1. orthorhombic Ca2O4Si [Pnma]: ML-HSE06 (remark: without LO-TO splitting) highest-frequency Γ mode without LO–TO splitting 956 cm^-1
2. CaZr(PO4)2 [C2/m]: ML-r2SCAN (remark: without LO-TO splitting) highest-frequency Γ mode without LO–TO splitting 1193 cm^-1
3. tetragonal Mg2O4Pt [I-42d]: ML-r2SCAN (remark: without LO-TO splitting) highest-frequency Γ mode without LO–TO splitting 675 cm^-1
4. Y4Si2PO8Cl [Pmma]: ML-r2SCAN (remark: without LO-TO splitting) highest-frequency Γ mode without LO–TO splitting 999 cm^-1
5. trigonal Ba3N2O12Si6 [P-3]: ML-r2SCAN (remark: without LO-TO splitting) highest-frequency Γ mode without LO–TO splitting 1121 cm^-1
6. orthorhombic CrLiO4Si [Imma]: ML-r2SCAN+U (remark: without LO-TO splitting) highest-frequency Γ mode without LO–TO splitting 856 cm^-1
7. orthorhombic ClGe2Nd3O8 [Pnma]: ML-r2SCAN (remark: without LO-TO splitting) highest-frequency Γ mode without LO–TO splitting 848 cm^-1
8. cubic NNi2Re4 [Fd-3m]: ML-r2SCAN (remark: without LO-TO splitting) highest-frequency Γ mode without LO–TO splitting 566 cm^-1
9. rhombohedral KO3Ru [R-3c]: ML-r2SCAN (remark: without LO-TO splitting) highest-frequency Γ mode without LO–TO splitting 724 cm^-1
10. monoclinic CsSbSe2 [P21/c]: ML-r2SCAN+rVV10 (remark: without LO-TO splitting) highest-frequency Γ mode without LO–TO splitting 229 cm^-1
11. triclinic O32PbPdPo14 [P-1]: ML-HSE06 (remark: without LO-TO splitting) highest-frequency Γ mode without LO–TO splitting 748 cm^-1
12. orthorhombic Nd3O7Ru [C2221]: ML-r2SCAN (remark: without LO-TO splitting) highest-frequency Γ mode without LO–TO splitting 765 cm^-1
13. tetragonal O9Sr4Ta2 [I-4]: ML-r2SCAN (remark: without LO-TO splitting) highest-frequency Γ mode without LO–TO splitting 820 cm^-1
14. triclinic Ca2Fe7O18 [P-1]: ML-PBEsol+U (remark: without LO-TO splitting) highest-frequency Γ mode without LO–TO splitting 823 cm^-1
15. AgMnNdO4 [P-1]: ML-r2SCAN+U (remark: without LO-TO splitting) highest-frequency Γ mode without LO–TO splitting 658 cm^-1
16. tetragonal BeS4Y5 [I4/m]: ML-r2SCAN (remark: without LO-TO splitting) highest-frequency Γ mode without LO–TO splitting 416 cm^-1
17. BaGa2O4 [P21/c]: ML-r2SCAN (remark: without LO-TO splitting) highest-frequency Γ mode without LO–TO splitting 787 cm^-1
18. LiAlW2N4 [P-3m1]: ML-r2SCAN (remark: without LO-TO splitting) highest-frequency Γ mode without LO–TO splitting 800 cm^-1
19. ScRhSe [F-43m]: ML-r2SCAN (remark: without LO-TO splitting) highest-frequency Γ mode without LO–TO splitting 243 cm^-1
20. NiHfO3 [R3c]: ML-r2SCAN+U (remark: without LO-TO splitting) highest-frequency Γ mode without LO–TO splitting 741 cm^-1
21. tetragonal HgK2Te4Ti [I-42m]: ML-HSEsol (remark: without LO-TO splitting) highest-frequency Γ mode without LO–TO splitting 287 cm^-1
22. ZrBe9Ni3Cl3 [P3m1]: ML-r2SCAN (remark: without LO-TO splitting) highest-frequency Γ mode without LO–TO splitting 801 cm^-1
23. orthorhombic AgAlS2 [Pna21]: ML-r2SCAN (remark: without LO-TO splitting) highest-frequency Γ mode without LO–TO splitting 462 cm^-1
24. rhombohedral As3Nb5O30P2V10 [R3]: ML-r2SCAN+U (remark: without LO-TO splitting) highest-frequency Γ mode without LO–TO splitting 941 cm^-1